These calculated values have been blurred a little, so none is exact

When one O atom in place of a host P atom with the Cd-on-In substitution as its nearest neighbour in cubic InP (F-43m) is calculated with approximate HSE06, the neutral binding energy is 2.09 eV.
When one Mg atom in place of a host Zr atom adjacent to Sr occupying one Zr site in monoclinic ZrO2 (P21/c) is calculated with approximate HSE06, the binding energy (attraction positive) for Mg_Zr(-2) + Sr_Zr(-2) → Mg_Zr–Sr_Zr(-4) is -0.36 eV.
We ran approximate HSE06 on Cl at a site normally held by O directly beside a single H interstitial in cuprite Cu2O (remark: the host may rearrange around Cl_O(-1)) and found that its binding energy (positive if they attract) (Cl_O(-1) + H_i(0) → Cl_O–H_i(-1)) is 1.35 eV.
When the Au_Si-P_Si pair in silicon is calculated with approximate HSE06, the binding energy for all-neutral constituents is 1.32 eV.
We ran approximate HSE06 on Cl at an O site next to Mg substituting for Ga in β-Ga2O3 and found that its stabilization energy of the pair in Cl_O(+1) + Mg_Ga(0) → Cl_O–Mg_Ga(+1) is 0.2 eV.
When a complex of lithium at an aluminum site and a magnesium atom occupying an aluminum site in wurtzite AlN is calculated with approximate HSE06, the fixed-charge binding energy for Li_Al(-2) + Mg_Al(-1) → Li_Al–Mg_Al(-3) is -1.7 eV.
We ran approximate HSE06 on Mo on In's site next to N on O's site in bixbyite In2O3 and found that its binding energy, neutral complex from neutral partners is 1.99 eV.
We ran approximate HSE06 on the nearest-neighbour pair of Y on the Ge sublattice and one H atom in an interstitial position in quartz-type GeO2 (remark: Y_Ge can rearrange into a lower defect) and found that its energy released by the reaction Y_Ge(0) + H_i(+1) → Y_Ge–H_i(+1) is 0.6 eV.
We ran approximate HSE06 on a complex of a Si atom occupying a Ga site and a vacant P site in 3C-GaP (remark: Si_Ga–v_P can rearrange into a lower defect; v_P can rearrange into a lower defect) and found that its pair binding energy (Si_Ga(+1) + v_P(-2) → Si_Ga–v_P(-1)) is 0.81 eV.
We ran approximate HSE06 on La occupying one Hf site and the O vacancy on neighbouring sites in polar orthorhombic HfO2 and found that its reaction energy gain for La_Hf(-1) + v_O(+2) → La_Hf–v_O(+1) is 1.34 eV.
We ran approximate HSE06 on Na replacing a Cd atom next to a H atom at an interstitial site in cubic CdTe and found that its neutral binding energy is 1.65 eV.
We ran approximate HSE06 on substitutional As on the Ge site next to C on the Ge sublattice in diamond-cubic Ge and found that its binding energy with pair and constituents neutral is -0.42 eV.